- Re3TcC16O16 (Pmma): ML-r2SCAN and r2SCAN+rVV10 electronic permittivity 3.20